# Machine-learning estimates for known or invented materials (not simulated directly)

| formula | theory | remark | result |
|---|---|---|---|
| amorphous 33.9La2O3·32.1Al2O3·17.4Y2O3·16.5SiO2 | ML-r2SCAN | a learned potential made the glass | predicted Eg (with band tails) 4.2 eV |
| amorphous 62SrO·21SiO2·17TiO2 | ML-HSE06 | a learned potential made the glass | predicted Eg (with band tails) 4.7 eV |
| a-Al5Ge5Sb21Te69 | ML-r²SCAN+D3 | a learned potential made the glass | predicted energy gap excluding band tails 0.9 eV |
| amorphous 83.7SiO2·10.5Al2O3·5.8Ta2O5 | ML-HSE06 | a learned potential made the glass | predicted Eg (with band tails) 5.2 eV |
| a-Ga8Ge28Se64 | ML-HSE06 | a learned potential made the glass | predicted energy gap excluding band tails 2.2 eV |
| a-Si0.9Mg0.1O1.031N0.58 | ML-HSE06 | a learned potential made the glass | predicted Eg (with band tails) 4.5 eV |
| amorphous 64.7SrO·17.6Al2O3·17.6SiO2 | ML-r2SCAN | a learned potential made the glass | predicted Eg (with band tails) 3.7 eV |
| a-Ge22As30Te9Se39 | ML-r²SCAN+D3 | a learned potential made the glass | predicted energy gap excluding band tails 1.4 eV |
| a-Si27As16S57 | ML-r²SCAN+D3 | a learned potential made the glass | predicted energy gap excluding band tails 2.6 eV |
| amorphous Ge25Si13Te62 | ML-r²SCAN+D3 | a learned potential made the glass | predicted energy gap excluding band tails 1.0 eV |
| a-Y0.6Si0.26Ti0.14O1.258N0.295 | ML-HSE06 | a learned potential made the glass | predicted Eg (with band tails) 3.8 eV |
| amorphous Sc46As27La27 oxynitride with 40% N | ML-r2SCAN | a learned potential made the glass | predicted Eg (with band tails) 2.7 eV |
| a-Ge13S87 | ML-r²SCAN+D3 | a learned potential made the glass | predicted energy gap excluding band tails 2.5 eV |
| amorphous Sb35Ge5S60 | ML-r²SCAN+D3 | a learned potential made the glass | predicted energy gap excluding band tails 1.9 eV |
| amorphous 30.4Y2O3·17.8Sc2O3·29.6TiO2·22.2GeO2 | ML-r2SCAN | a learned potential made the glass | predicted Eg (with band tails) 3.6 eV |
| amorphous 66.7Al2O3·20SrO·13.3SiO2 | ML-HSE06 | a learned potential made the glass | predicted Eg (with band tails) 5.2 eV |
| amorphous Si75Y13La12 oxynitride with 40% N | ML-r2SCAN | a learned potential made the glass | predicted Eg (with band tails) 3.4 eV |
| a-Sb28Se72 | ML-HSE06 | a learned potential made the glass | predicted energy gap excluding band tails 1.4 eV |
| amorphous 94.7SiO2·5.3Sc2O3 | ML-HSE06 | a learned potential made the glass | predicted Eg (with band tails) 6.1 eV |
| amorphous 33.8Sc2O3·52.9MgO·13.2Y2O3 | ML-r2SCAN | a learned potential made the glass | predicted Eg (with band tails) 3.9 eV |
| a-As57Te43 | ML-HSE06 | a learned potential made the glass | predicted energy gap excluding band tails 1.4 eV |
| amorphous 33.3Al2O3·40SiO2·26.7MgO | ML-r2SCAN | a learned potential made the glass | predicted Eg (with band tails) 4.2 eV |
| amorphous Al49Sr43Mg8 oxide | ML-HSE06 | a learned potential made the glass | predicted Eg (with band tails) 4.7 eV |
| a-Al9Ge51Si14Se26 | ML-HSE06 | a learned potential made the glass | predicted energy gap excluding band tails 1.8 eV |
| a-Si0.58Y0.25Al0.17O1.583N0.138 | ML-r2SCAN | a learned potential made the glass | predicted Eg (with band tails) 4.1 eV |
| amorphous Ga76Si24 alloy | ML-HSE06 | a learned potential made the glass | predicted energy gap excluding band tails 2.0 eV |
| amorphous 77.3SiO2·22.7Ta2O5 | ML-HSE06 | a learned potential made the glass | predicted Eg (with band tails) 5.2 eV |
| amorphous 86SiO2·14MgO | ML-r2SCAN | a learned potential made the glass | predicted Eg (with band tails) 4.7 eV |
| a-Ge34S66 | ML-HSE06 | a learned potential made the glass | predicted energy gap excluding band tails 3.0 eV |
| a-Si0.94La0.06O1.558N0.275 | ML-HSE06 | a learned potential made the glass | predicted Eg (with band tails) 4.8 eV |
| amorphous 60.6Al2O3·22.9Ta2O5·16.5SiO2 | ML-HSE06 | a learned potential made the glass | predicted Eg (with band tails) 5.1 eV |
| a-Ge16Sb6Te11Se67 | ML-HSE06 | a learned potential made the glass | predicted energy gap excluding band tails 2.0 eV |